According to ML-r2SCAN+rVV10 with HSE06 band edges, hexagonal C (0001) on a cubic MnO (100) substrate (remark: this method failed a lab check) has a φBn of 2.09 eV.
At the ML-r2SCAN level, the Ag3Hf/amorphous HfSiO4 interface (remark: a learned potential made the glass; this method failed a lab check) shows an EWF of 4.03 eV.
At the ML-r2SCAN with HSE06 band edges level, Ni replacing Cu in kiddcreekite (Cu6SnWS8) (remark: further charges may be stable) shows a (+1/0) level relative to the valence band maximum of 0.52 eV.
According to ML-r2SCAN, the (010) surface of Ca2GeS4 (Pnma) has a surface energy per unit area of 0.66 J m⁻².
According to ML-r2SCAN, the (11-21) surface plane of hexagonal Sr7Ga3 (P63mc) has a surface energy per unit area of 0.50 J m⁻².
At the ML-r2SCAN+rVV10 with HSE06 band edges level, the Mg-terminated KMgF3 (001) (cubic perovskite structure)/Zn (0001) interface shows a φBn of 4.55 eV.
At the ML-r2SCAN level, tetragonal ordered Hg0.5Zn0.5S (P-4m2) shows a static dielectric constant of 14.7.
According to ML-r2SCAN, the (11-2) surface plane of monoclinic Cs3PTeS3 (C2/m) has a surface energy per unit area of 0.15 J m⁻².
At the ML-r2SCAN level, the (11-22) surface of Nb2Ni3Ga (P63/mmc) shows an electron work function of 4.28 eV.
At the ML-r2SCAN with HSE06's shift level, amorphous Al44La41Ta15 oxide (remark: a learned potential made the glass; this method failed a lab check) shows a predicted Tauc band gap of 5.40 eV.
At the ML model of the study of a defect (r2SCAN, against HSE06's band edges, with one trapped carrier's self-interaction removed) level, Cl on O's site in Zn2TiO4 (Imma) (remark: further charges may be stable) shows a ΔEf of the defect at midgap under optimal growth conditions for its formation of 0.25 eV.
According to ML-r2SCAN+rVV10, monoclinic BaCa6In2Te2Se3S5 (C2/c) (300 K) has an isotope-pure lattice thermal conductivity (LTC) of 1.72 W/mK.
According to ML-r2SCAN+rVV10 with HSE06 band edges, monolayer SnS contacted by AuIn2 (111) (remark: this method failed a lab check) has a φBn of 0.83 eV.
At the ML model of the study of a defect (r2SCAN+rVV10, against HSE06's band edges) level, interstitial Ni in Ag3SbSe2S2 (C2) (remark: further charges may be stable) shows a ΔEf of the defect at midgap under optimal growth conditions for its formation of 1.29 eV.
At the ML-HSE06 level, triclinic In2TaNb(PO4)4(SO4)2 (P1) shows a predicted band gap of 4.33 eV.
According to ML-r2SCAN with hybrid band edges, the Ga2AsP–amorphous Sc0.6Y0.4O1.5 interface (remark: a learned potential made the glass; this method failed a lab check) has a conduction-band edge of Sc0.6Y0.4O1.5 above that of Ga2AsP of 1.55 eV.
At the ML-r2SCAN+rVV10 level, Re(0001) on B-ended VB2(0001) (aluminium diboride structure) (remark: this method failed a lab check) shows a work of separation of 5.10 J m⁻².
According to ML-r2SCAN, HfPtAu (I4mm) has an electron-phonon resistivity at 300 K of 10.7 micro-ohm cm.
At the ML-r2SCAN with HSE06's shift level, a-Si0.91Mg0.09O1.251N0.439 (remark: a learned potential made the glass; this method failed a lab check) shows a predicted Tauc band gap of 5.63 eV.
At the ML-r2SCAN level, tetragonal TaAu3 (P4/mmm) shows a modulus of elasticity in shear of 39.6 GPa.
At the ML-r2SCAN+rVV10 level, the (11-20) surface of LiYTeS (P3m1) shows an ionisation energy of 5.35 eV.
At the ML-r2SCAN level, LaSi on amorphous ZrO2 with 4.5 O/nm² between them (remark: a learned potential made the glass; this method failed a lab check) shows an EWF of 3.52 eV.
At the ML-r2SCAN+rVV10 level, P42/mnm TiO2(100) on Fm-3m CoO(100) (remark: this method failed a lab check) shows a work of separation of 1.11 J m⁻².
At the ML-r2SCAN level, C49-TiSi2 on a ZnTe (001) substrate shows an interfacial energy per unit area (γ_int) of 0.86 J m⁻².